# Learned estimates of DFT results for known or invented materials (not first-principles results)

## TaO$_2$ (100)/YF$_3$ (010) stack
ML-r2SCAN+rVV10 with HSE06 band edges results
remark: this method failed a lab check
Schottky barrier to the conduction band: 3.26 eV